# Surrogate-model predictions for materials that may not exist

Compound; Symmetry; Case; Theory; Remark; Result
Cd4ZnTe5; R3m; F dopant on a Te site (F_Te), under the most favorable growth conditions for the defect; ML-r²SCAN+rVV10 with HSE06 band edges; further charges may be stable; E_form at the VBM (q = -1) 2.73 eV
Sc4IrAg3; P4/mmm; -; ML-r2SCAN; -; L* 67.6
Y3In6GaS14; I-4; 300 K; ML-r2SCAN; -; frequency below which phonons contribute 50% of κL 28.5 cm^-1
Y5AuS8; I-4; -; ML-r²SCAN+rVV10; -; energy separation between the two highest valence bands 0.024 eV